README: all listed values are machine-learned estimates of what the stated method would give and should not be cited as calculations or measurements. Some random noise has been added.

The predicted interface segregation energy for As substituting for Si sitting between the Hf2Au (relaxed from COD 1510176) film and the Si(110) surface (remark: an idealized interface), using ML-estimated r2SCAN, is -1.1 eV.
The ML-estimated r2SCAN prediction for the interface segregation energy of an interface between Ti (hcp) and SiGe(110) containing Zr at an interstitial site (remark: an idealized interface) is -2.6 eV.
Based on ML-estimated r2SCAN, the dopant segregation energy (positive if the dopant prefers the semiconductor interior to every interface site) for Si on the Ge sublattice located at the Ge(110)/Mo boundary (remark: an idealized interface) is estimated at about -0.4 eV.
The ML-estimated r2SCAN number for the best-site segregation energy (interface minus semiconductor interior) of Cl at an interstitial site at the Hf/Si(001) interface (remark: an idealized interface) is about -1.97 eV.
The ML-estimated r2SCAN number for the interfacial segregation energy (energy at the preferred interface site, taking the semiconductor interior as zero) of the C-on-Si substitution at the plane of contact between Na and Si(001) (remark: an idealized interface) is -0.23 eV.
The dopant segregation energy (positive if the dopant prefers the semiconductor interior to every interface site) obtained with ML-estimated r2SCAN for an interface between ScGe (CrB type) and Si(001) containing a single Pt interstitial (remark: an idealized interface) is -2.37 eV.
For the segregation energy (energy change on moving the dopant from inside the semiconductor to its most stable interface site) for the O_i defect sitting between the Mg film and the Si(110) surface (remark: an idealized interface), the ML-estimated r2SCAN value is about -2.3 eV.
Entry for P occupying one Si site where Lu meets Si(111) (remark: an idealized interface): ML-estimated r2SCAN dopant segregation energy (best interface site relative to the semiconductor interior, negative if the interface is preferred) = about -0.9 eV.
For the minimum segregation energy (interface minus semiconductor interior, at the most favourable site) of one W atom in an interstitial position where Sc5Si3 meets Si(111) (remark: an idealized interface), ML-estimated r2SCAN yields -2.72 eV.
Entry for the Na interstitial placed at the TiCu-on-Si(001) interface (remark: an idealized interface): ML-estimated r2SCAN segregation energy (dopant energy at the best interface site minus that inside the semiconductor) = about -0.99 eV.
When an interface between amorphous Sc0.9Al0.1O1.5 and Si(001) containing substitutional Ga (remark: an idealized interface; a learned potential made the glass) is treated with ML-estimated r2SCAN, the minimum segregation energy (interface minus semiconductor interior, at the most favourable site) is -0.10 eV.
As for La3In on Si(001) with an interstitial Ti atom at the interface (remark: an idealized interface), the bulk-to-interface segregation energy with ML-estimated r2SCAN comes out at -1.4 eV.
For substitutional P on the Si site at the Si(001) face beneath a layer of Ag3Sn (relaxed from COD 9011118) (remark: an idealized interface), the bulk-to-interface segregation energy expected from ML-estimated r2SCAN is -0.49 eV.
Our ML-estimated r2SCAN estimate of the segregation energy (dopant energy at the best interface site minus that inside the semiconductor) for a single Ga atom replacing Si at an interface site in the amorphous Dy0.9Si0.1O1.55/SiGe(001) stack (remark: an idealized interface; a learned potential made the glass) is 0.40 eV.
Turning to an interface between VN and Si(110) containing a single Co interstitial (remark: an idealized interface), the ML-estimated r2SCAN dopant segregation energy amounts to -1.2 eV.
The ML-estimated r2SCAN segregation energy (minimum dopant energy over interface sites minus its energy within the semiconductor) for an interface between NiSi2 and Si(110) containing the Se-on-Si substitution (remark: an idealized interface) is about -1.6 eV.
For an interface between Re and SiGe(110) containing an interstitial Au atom (remark: an idealized interface), the interface segregation energy expected from ML-estimated r2SCAN is about -1.9 eV.
